Machine-learning estimates, not calculations

At the ML-predicted HSE06 level, substitutional Lu on the Hf site adjacent to the C-on-Hf substitution in HfO2 (Pca21) shows a neutral binding energy of 1.03 eV. According to ML-predicted HSE06, an empty Hf lattice site immediately neighbouring a single O interstitial in HfZrO4 (Pc) (an ordered alloy) has a binding energy (positive if they attract) (v_Hf(0) + O_i(+2) → v_Hf–O_i(+2)) of 2.41 eV. According to ML-predicted HSE06, substitutional N on the Si sublattice next to a Mn_i interstitial in diamond cubic Si has a pair binding energy (N_Si(0) + Mn_i(+1) → N_Si–Mn_i(+1)) of 1.86 eV. At the ML-predicted HSE06 level, the nearest-neighbour configuration of substitutional Mn on the Si site and substitutional Al on the Si site in 4H-SiC shows a fixed-charge binding energy for Al_Si(-1) + Mn_Si(-1) → Al_Si–Mn_Si(-2) of -0.47 eV. According to estimated HSE06, Se at a site normally held by N adjacent to In substituting for Al in wurtzite AlN has a binding energy for E_F pinned at the conduction band's bottom of 0.34 eV.